| formula | symmetry | method | atomization energy per atom with SOC [eV per atom] |
|---|---|---|---|
| Cu3Sb8 | C2/m, no. 12 | ML-r2SCAN | 2.78 |
| Y8Cr2In4Ga4Bi | Pm-3m, no. 221 | ML-r2SCAN | 3.74 |
| Mg4Au5Sn3 | Cm, no. 8 | ML-r2SCAN | 3.19 |
| La7YV4Rh8 | R-3m, no. 166 | ML-r2SCAN | 5.15 |